Estimates for ideal, clean interfaces

We ran ML-estimated r2SCAN+rVV10 on rhombohedral ZnPdF₆(0001) with an orthorhombic lead(II) oxide (100) overlayer and found that its ideal work of separation (W_sep) is 0.88 J m-2.